Estimates, from a fitted model

For each compound: ML-estimated band gap [electron volts]; ML-estimated melting temperature [kelvin]; ML-estimated bulk modulus [GPa]
Zn₂AsN₃ | 2.8 1500 165
selane (H₂Se) | 4.2 300 7.9
ZnAg₂GeS₄ | 2.5 1200 62
Fe₈Ta₂Se₄O₂₃ | 2.3 1300 80
SbS | 1.3 870 26.8
Mg₀.₂₇Mn₀.₇₃GeN₂ | 2.7 1700 161
Ga₂Rb₂GeO₆ | 4.7 1400 57
Zn₅Y₂Se₆S₂ | 2.3 1500 51
NiZn₂Sm₂TeO₈ | 3.3 1600 116
O₁₆PPr₆Sc₂V | 2.6 2200 145
Ca₀.₇₅Zn₀.₂₅F₂ (calcium zinc fluoride) (Fm3̄m, #225) | 9.6 1400 83
NaLuSe₂ (sodium lutetium selenide) | 3.2 1700 43.6
Li₆Zr₃Cd₂Br₂₂ (lithium zirconium cadmium bromide) | 3.4 730 16.8
Li₃N₀.₉₄Hf₀.₀₆ | 2.0 1100 46.2
LiTb₀.₀₅Dy₀.₉₅Se₂ (lithium terbium dysprosium selenide) (R3̄m, #166) | 2.6 1700 44.2
Sr₂MgN₂ (strontium magnesium nitride) | 1.7 1500 70
B₁.₇Fe₀.₃O₃ | 3.5 1200 147
Pb₀.₂Ba₀.₈Se (lead barium selenide) | 2.1 1700 40.6
Mg₀.₉₆Cs₀.₀₄Se (magnesium cesium selenide) | 4.5 1700 55
NbGaS₄ (niobium gallium sulfide) | 1.9 1300 33.1
Ba₂MnAg₁.₈₆Se₂O₁.₉₆Br₀.₀₄ (I4/mmm, #139) | 1.3 1500 60
ErEuW₂O₉ (erbium europium tungsten oxide) | 3.8 1800 131
PO2F | 8.1 420 15.2
Hf₀.₉₆Tl₄Sn₀.₀₄P₄S₁₂ | 2.3 950 20.5
Zn₁.₅Co₀.₅FeF₆ (zinc cobalt iron fluoride) | 4.7 1200 101
HfLi₂SeO₆ | 4.3 1400 119
CdCs₂Ge₃Te₈ | 1.1 820 15.1
Tl₂In₂Se₀.₄Te₀.₆S₃ | 2.0 990 31.0
SiAg₄Te₄ | 1.3 840 31.6
Si₀.₃Ge₀.₇O₂ | 5.9 1400 53
Ba₄In₂Bi₄S₁₃ (barium indium bismuth sulfide) | 1.5 1200 42.6
Gd₄BrO₄F₃ (P4/nmm, #129) | 5.9 2100 103